Estimates for ideal, clean interfaces

Formula; Method; Remark; Work of separation [J/m2]
film of cubic Ta₃Al₂C (100) on C11b TaNi₂ (001); ML-predicted r2SCAN+rVV10; -; 5.28
film of L12 NbRh₃ (110) on tetragonal AgTcO₄ (001); ML-predicted r2SCAN+rVV10; this method failed a lab check: work of separation; 2.56
La (111) on VN (001) (rock salt type); ML-predicted r2SCAN+rVV10; this method has passed no lab check, and failed one on pairs that react; 2.16
film of rock-salt NiO (100) on tetragonal BaCu₂O₂ (001); ML-predicted r2SCAN+rVV10; -; 1.1
film of orthorhombic Ti₆Ge₅ (011) on face-centered cubic Pd (100); ML-predicted r2SCAN+rVV10; -; 4.46
P63/mmc Cd(0001) on Pm-3m Ti3AlC(100); ML-predicted r2SCAN+rVV10; -; 1.8
I-42d CuAlSe2(110) on Fm-3m Na2O(110); ML-predicted r2SCAN+rVV10; -; 1.66
Fm-3m Co(100) on F-43m InP(110); ML-predicted r2SCAN+rVV10; this method failed a lab check: work of separation; 2.49
film of 1T-PtTe₂ (0001) on WC-type ZrTe (101̄1); ML-predicted r2SCAN+rVV10; -; 1.54
film of orthorhombic Y₃TaO₇ (010) on cubic GaP (100); ML-predicted r2SCAN+rVV10; -; 1.01
P-6m2 WC(10-11) on P63/mmc V2AlC(0001); ML-predicted r2SCAN+rVV10; -; 5.15
film of cubic Ba₂MgWO₆ (111) on trigonal MgBr₂ (0001); ML-predicted r2SCAN+rVV10; -; 0.35
I41md NbP(001) on Pnma PbBr2(001); ML-predicted r2SCAN+rVV10; this method failed a lab check: work of separation; 1.53
F-43m AlSb(111)B on P-3m1 MgI2(0001); ML-predicted r2SCAN+rVV10; -; 0.22
Ti (0001) on LiYF₄ (101) (scheelite type); ML-predicted r2SCAN+rVV10; this method failed a lab check: a work of adhesion's change between two substrates; 1.01
F-43m ZnTe(110) on Ama2 Sr2GeSe4(100); ML-predicted r2SCAN+rVV10; -; 0.42
film of cubic PbTiO₃ (100) on kesterite-type Cu₂ZnSnS₄ (100); ML-predicted r2SCAN+rVV10; -; 0.46
film of cubic ScPt₃ (111) on hexagonal Nb₂AlC (0001); ML-predicted r2SCAN+rVV10; -; 5.12
film of tetragonal Mo₅Si₃ (110) on rhombohedral Ni₃Se₂ (011̄2); ML-predicted r2SCAN+rVV10; -; 2.94
film of hexagonal WN (0001) on monoclinic BiVO₄ (110); ML-predicted r2SCAN+rVV10; this method failed a lab check: work of separation; 2.31
film of ζ-Fe2N-type W₂C (010) on hexagonal LiO (0001); ML-predicted r2SCAN+rVV10; this method failed a lab check: work of separation; 3.78
film of tetragonal BaSe₃ (001) on orthorhombic LaBO₃ (101); ML-predicted r2SCAN+rVV10; -; 0.53
NiAl (110) on BeO (112̄0) (wurtzite type); ML-predicted r2SCAN+rVV10; this method failed a lab check: a work of adhesion's change between two substrates; 0.5
P4/mbm Nb3B2(100) on P63/mmc Zr(10-10); ML-predicted r2SCAN+rVV10; -; 4.56
film of B1 TbTe (100) on cubic SrMg (100); ML-predicted r2SCAN+rVV10; -; 1.03
film of CsCl-type HoRh (110) on cubic Na₂S (110); ML-predicted r2SCAN+rVV10; this method failed a lab check: work of separation; 1.25
film of cubic TiC (100) on tetragonal SrNb₄O₆ (001); ML-predicted r2SCAN+rVV10; -; 2.24
film of hexagonal MoS₂ (0001) on rhombohedral KLaTe₂ (112̄0); ML-predicted r2SCAN+rVV10; -; 0.31
P63/mmc WS2(0001) on Pmc21 AlInN2(010) [wurtzite (10-10)]; ML-predicted r2SCAN+rVV10; -; 0.64
film of tetragonal TiAl₃ (001) on orthorhombic ThS₂ (100); ML-predicted r2SCAN+rVV10; this method failed a lab check: work of separation; 1.62
film of tetragonal FePt (100) on cubic RbCl (110); ML-predicted r2SCAN+rVV10; this method failed a lab check: work of separation; 0.67
film of cubic LaNi₂ (111) on tetragonal CoGa₃ (111); ML-predicted r2SCAN+rVV10; -; 2.85